Machine-learning estimates, not calculations

At the surrogate r2SCAN+rVV10 level, P-3m1 SiTe2(0001) on P42/mbc SeO2(100) (remark: this method failed a lab check: work of separation) shows a work of separation per unit area of 0.19 J m-2.